These calculated values have been blurred a little, so none is exact

- polar orthorhombic HfO2, Si on Hf's site next to Ti on Hf's site: approximate HSE06 ε(0/-1) above the valence band maximum 3.59 eV
- wurtzite AlN, Mg_Al-V_Al pair: approximate HSE06 (remark: Mg_Al–v_Al(-4) may not be converged; Mg_Al–v_Al can rearrange into a lower defect; v_Al can rearrange into a lower defect) binding energy (positive if they attract) (Fermi level at the conduction band's bottom) -1.38 eV